Surrogate-model predictions for materials that may not exist

| crystal | method | electron barrier [eV] |
|---|---|---|
| hafnium oxide (101) (tetragonal zirconia type)/zinc(0001) interface | ML-r2SCAN+rVV10 with HSE06 band edges | 1.95 |
| scheelite-type strontium molybdate (001)/gallium(010) interface | ML-r2SCAN+rVV10 with HSE06 band edges | 0.79 |